Throughout this document, values are a machine-learned model's estimates of what the named functional would produce, not calculations or measurements. Some random noise has been added.

The ML-HSE prediction for the total association energy (energy released when the vacancy and all dopants come together, all species neutral) of a vacancy decorated with one Sb and two N on adjacent substitutional sites in diamond cubic elemental silicon (#227) is 7.0 eV.
In ML-HSE, the binding energy (positive if they attract) (between neutral defects) associated with the copper–hafnium complex (Cu_{i}–Hf_{i}) in zinc blende Si0.5Ge0.5 (alloy with ordered site occupancy) is 0.8 eV.
With ML-HSE, the incremental interstitial binding energy for one H atom in an interstitial position bound to the vacancy-centred P3V cluster in Si (remark: all defects neutral) is 2.6 eV.
We report the ML-HSE pairing energy (> 0 is attractive) for neutral defects for the (Ag_Ge–Zr_Ge) defect complex in diamond-cubic germanium (#227) as about 1.3 eV.
The entry for the oxygen–iron complex (O_i–Fe_Si) in zinc-blende SiGe (alloy with ordered site occupancy) records the ML-HSE association energy (neutral defects, energy cost of separating the pair) as 0.6 eV.
Next is Li at an interstitial site attached to the dopant-decorated vacancy Sb3V in Ge, where ML-HSE puts the neutral-interstitial binding energy at 1.3 eV.
Within the ML-HSE approximation, the pairing energy for neutral defects (> 0 is attractive) for the (Y(Ge)–Ca(Ge)) defect complex in Ge takes the value 2.56 eV.
Turning to a substitutional Au impurity paired with a substitutional Ge impurity (Au_Si–Ge_Si) in elemental silicon-I, the ML-HSE binding energy (positive if they attract) (between neutral defects) amounts to about -0.1 eV.
ML-HSE puts the binding energy (neutral defects, energy released on pairing) for a nearest-neighbor Hf_i–Nb_i pair in Ge at 1.53 eV.
Using ML-HSE, we find that the binding energy of the complex (> 0 is attractive) for neutral pair from neutral constituents for Te on Ge's site next to interstitial F in diamond-cubic Ge (Fd-3m) is 1.5 eV.
[ML-HSE] The E_b for neutral defects (energy cost of separating the pair) for a nearest-neighbor Auᵢ–Mo_Si pair in diamond cubic elemental silicon is about 3.2 eV.
The binding energy (positive if they attract) (between neutral defects) that ML-HSE assigns to Au on Si's site next to La on Si's site in zinc-blende SiGe (F-43m, an ordered alloy) is about 0.4 eV.
This section concerns Ag on Si's site next to Na on Si's site in diamond cubic Si (Fd-3m), whose Eb (energy released on pairing) for neutral defects in ML-HSE is about 1.67 eV.
Here the cluster binding energy (isolated neutral vacancy and dopants minus the neutral cluster) for a complex of one vacancy and one Mg and three Ge on adjoining lattice sites in diamond cubic Si (Fd-3m) is given by ML-HSE as about 4.18 eV.
Checked the ML-HSE complex binding energy (neutral pair from neutral constituents, energy released on pairing) for Mn on Si's site next to interstitial Sc in diamond cubic Si (Fd-3m) and got 2.04 eV.
In this work, the interstitial detachment energy (cost of moving the added interstitial far from the cluster, all species neutral) for the Pd interstitial attached to a vacancy with one Sn on neighbouring lattice sites in diamond cubic Si at the ML-HSE level is 3.0 eV.
Based on ML-HSE, the pairing energy (neutral defects, positive means attraction) for Ba substituting for Si adjacent to W substituting for Si (Ba_{Si}–W_{Si}) in zinc-blende SiGe (F-43m, No. 216, atomically ordered alloy) is estimated at about 0.64 eV.
